Surrogate-model predictions

beta-Si3N4, P-on-Si substitution adjacent to substitutional Sn on the Si site; ML-estimated HSE06; complex binding energy with E_F at mid-gap: 0.14 eV
α-Al2O3, Ag at an Al site paired with interstitial Cu; surrogate HSE06 (remark: shallow levels aren't counted); energy of the +2/+1 transition above the valence band top: 0.8 eV
SiC, Ta on the Si site paired with a Si vacancy [+1], 3C; ML-r2SCAN; migration energy: 5.58 eV
Y3Al5O12, substitutional Te on the O sublattice diffusing with a O vacancy carrying total charge +2, garnet; ML-predicted r2SCAN; energy barrier for diffusion (excluding formation): 2.48 eV
zinc-blende InP, one Ga atom in place of a host P atom adjacent to S at a site normally held by P; estimated HSE06; binding energy (positive if they attract) (Ga_P(-2) + S_P(+1) → Ga_P–S_P(-1)): 0.55 eV
monoclinic ZrO2 in P21/c, Ge substituting for Zr immediately neighbouring the Sn_Zr substitutional defect; estimated HSE06 (remark: shallow levels aren't counted); location of ε(-2/-4) above the valence band edge: 4.46 eV
TaN in P-6m2, Ca migration by the vacancy mechanism, WC-type, on N's site, paired with a vacancy of N; ML-predicted r2SCAN; rate-limiting migration barrier: 4.26 eV
hafnon (HfSiO4), 1NN complex of one Na atom in place of a host Hf atom with Sr on the Hf sublattice; ML-estimated HSE06; energy gain upon Na_Hf(-2) + Sr_Hf(-2) → Na_Hf–Sr_Hf(-4): -0.69 eV